## Li2ZnFe2O5 (Cm)
ML-r²SCAN results
mean electron mass: 8.9 m_e

## Mg<sub>2</sub>PSe (Cmmm)
ML-r2SCAN+rVV10 results
mean electron mass: 0.36 m_e

## TlAlV<sub>2</sub>O<sub>7</sub> (P2<sub>1</sub>/c)
ML-r2SCAN+U results
mean electron mass: 7.5 m_e

## Zn(NH3)4Br2 (Pna21)
ML-r2SCAN+rVV10 results
mean electron mass: 0.44 m_e

## Sr<sub>2</sub>Zr<sub>6</sub>O<sub>13</sub> (C2/m)
ML-r2SCAN+U results
mean electron mass: 2.66 m_e

## C<sub>18</sub>H<sub>13</sub>ClN<sub>2</sub>O<sub>2</sub> (P-1)
ML-r2SCAN+rVV10 results
mean electron mass: 7.2 m_e

## K<sub>2</sub>ZnCl<sub>4</sub> (Pna2<sub>1</sub>)
ML-r²SCAN results
mean electron mass: 0.48 m_e

## Ti5V14O24 (P-3m1)
ML-r2SCAN+U results
mean electron mass: 7.8 m_e

## CuMgSi<sub>4</sub>O<sub>10</sub> (I-42d)
ML-r2SCAN+U results
mean electron mass: 24.9 m_e

## Ba2RhSbO6 (P63/mmc)
ML-r²SCAN results
mean electron mass: 1.56 m_e

## C<sub>7</sub>H<sub>9</sub>N<sub>3</sub>S (P2<sub>1</sub>/c)
ML-r2SCAN+rVV10 results
mean electron mass: 4.6 m_e

## MgAu<sub>2</sub>O<sub>4</sub> (I4<sub>1</sub>/a)
ML-r²SCAN results
mean electron mass: 2.22 m_e

## HgCd<sub>4</sub>F<sub>10</sub> (R-3m)
ML-r²SCAN results
mean electron mass: 0.43 m_e

## BaZnNF (P-4m2)
ML-r²SCAN results
mean electron mass: 0.33 m_e

## Sr2Ca8SiSe11 (P2/m)
ML-r2SCAN+rVV10 results
mean electron mass: 0.57 m_e

## Sr3GaAs3 (Amm2)
ML-r2SCAN+rVV10 results
mean electron mass: 0.35 m_e

## RbBaPO4 (Pnma)
ML-r²SCAN results
mean electron mass: 0.48 m_e

## BeGa<sub>2</sub>S<sub>4</sub> (I-4)
ML-r²SCAN results
mean electron mass: 0.44 m_e

## C<sub>9</sub>H<sub>6</sub>ISe (P2<sub>1</sub>/c)
ML-r2SCAN+rVV10 results
mean electron mass: 3.1 m_e

## CsSn4(PO4)3 (R3c)
ML-r²SCAN results
mean electron mass: 1.91 m_e

## NH4LuAs2O7 (P2_1/c)
ML-r²SCAN results
mean electron mass: 0.50 m_e

## PH<sub>4</sub>Br (P4/nmm)
ML-r2SCAN+rVV10 results
mean electron mass: 0.51 m_e

## Ba<sub>4</sub>As<sub>2</sub>O (I4/mmm)
ML-r2SCAN+rVV10 results
mean electron mass: 0.29 m_e

## Bi2Ga4O9 (P-3c1)
ML-HSE06 with spin-orbit coupling where it matters, over all directions results
mean electron mass: 0.66 m_e